Estimates for ideal, clean interfaces

| Formula | Theory | Remark | Result |
|---|---|---|---|
| YPt2(110)/IrO2(100) | ML-predicted r2SCAN+rVV10 | - | work of separation per unit area 3.9 J m-2 |
| LaYO3(100)/Sr2SnS4(100) | ML-predicted r2SCAN+rVV10 | - | work of separation per unit area 0.9 J m-2 |
| NiSi2(111)/Na4OI2(001) | ML-predicted r2SCAN+rVV10 | this method failed a lab check: work of separation | work of separation per unit area 0.3 J m-2 |
| Ni(001) coating on lithiophosphate-type Li3PO4(110) | ML-predicted r2SCAN+rVV10 | this method failed a lab check: a work of adhesion's change between two substrates | interface separation energy 0.7 J m-2 |
| Sn(110)/CaGa4O7(100) | ML-predicted r2SCAN+rVV10 | this method failed a lab check: work of separation | work of separation per unit area 1.1 J m-2 |
| TaN(10-11) [P-62m]/PtTe(0001) | ML-predicted r2SCAN+rVV10 | - | work of separation per unit area 1.1 J m-2 |
| Zn(0001) coating on FeB-type TiB(101) | ML-predicted r2SCAN+rVV10 | this method has passed no lab check, and failed one on pairs that react | interface separation energy 2.4 J m-2 |
| P6/mmm NdGa2(0001) on I41/a BaWO4(101) | ML-predicted r2SCAN+rVV10 | this method failed a lab check: work of separation | work of separation per unit area 1.1 J m-2 |
| SrCO3(001)/BeTe(110) | ML-predicted r2SCAN+rVV10 | - | work of separation per unit area 0.3 J m-2 |
| R3m NiS(11-20) on P6/mmm ThIr5(10-10) | ML-predicted r2SCAN+rVV10 | - | work of separation per unit area 3.1 J m-2 |
| CaSO4(001)/hexagonal CdS(10-10) | ML-predicted r2SCAN+rVV10 | - | work of separation per unit area 0.3 J m-2 |
| Ag2O(110)/RuGa2(111) | ML-predicted r2SCAN+rVV10 | - | work of separation per unit area 2.5 J m-2 |
| Cmcm YSi(111) on Fm-3m Al(111) | ML-predicted r2SCAN+rVV10 | - | work of separation per unit area 1.8 J m-2 |
| YB6(110)/Cr2AlC(10-10) | ML-predicted r2SCAN+rVV10 | - | work of separation per unit area 2.4 J m-2 |
| LaOCl(001)/SrHfO3(010) | ML-predicted r2SCAN+rVV10 | - | work of separation per unit area 0.7 J m-2 |
| YPd3(110)/Cu(100) | ML-predicted r2SCAN+rVV10 | - | work of separation per unit area 3.2 J m-2 |
| P63/mmc Ru(10-11) on Fm-3m TaC(100) | ML-predicted r2SCAN+rVV10 | - | work of separation per unit area 3.7 J m-2 |
| tetragonal ZrO2(001)/ZnGa2S4(100) | ML-predicted r2SCAN+rVV10 | - | work of separation per unit area 1.1 J m-2 |
| P63/mmc Ho(0001) on I41/amd ThSiO4(100) | ML-predicted r2SCAN+rVV10 | this method failed a lab check: work of separation | work of separation per unit area 1.8 J m-2 |
| R-3m Bi2GeTe4(0001) on R-3 MgPSe3(0001) | ML-predicted r2SCAN+rVV10 | - | work of separation per unit area 0.2 J m-2 |
| Hf2N2S(01-11)/ZrS2(0001) | ML-predicted r2SCAN+rVV10 | - | work of separation per unit area 0.4 J m-2 |
| LaPd3(100)/LiBr(100) | ML-predicted r2SCAN+rVV10 | this method failed a lab check: work of separation | work of separation per unit area 0.6 J m-2 |
| Ama2 Sr2GeSe4(010) on Pm-3m Sr3BiN(110) | ML-predicted r2SCAN+rVV10 | - | work of separation per unit area 1.2 J m-2 |
| AgMg(110) coating on orthorhombic perovskite-type CaTiO3(100) | ML-predicted r2SCAN+rVV10 | this method failed a lab check: a work of adhesion's change between two substrates | interface separation energy 1.1 J m-2 |
| P6422 TaSi2(10-11) on R-3c FeBO3(0001) | ML-predicted r2SCAN+rVV10 | this method failed a lab check: work of separation | work of separation per unit area 1.7 J m-2 |
| PbTe(110)/CuGaSe2(110) | ML-predicted r2SCAN+rVV10 | - | work of separation per unit area 0.5 J m-2 |
| Cu3Al(001)/SrCaSi(001) | ML-predicted r2SCAN+rVV10 | this method failed a lab check: work of separation | work of separation per unit area 2 J m-2 |
| Li(111)/ScSb(100) | ML-predicted r2SCAN+rVV10 | - | work of separation per unit area 1.3 J m-2 |
| Nd(0001)/ZrSi2(010) | ML-predicted r2SCAN+rVV10 | - | work of separation per unit area 3.3 J m-2 |
| Pm-3m TmTl(111) on Fm-3m VN(100) | ML-predicted r2SCAN+rVV10 | - | work of separation per unit area 1.8 J m-2 |
| Bi(0001)/ZrPtGe(100) | ML-predicted r2SCAN+rVV10 | - | work of separation per unit area 2.1 J m-2 |
| Hf(0001) coating on α-MoB-type MoB(110) | ML-predicted r2SCAN+rVV10 | this method has passed no lab check, and failed one on pairs that react | interface separation energy 4.7 J m-2 |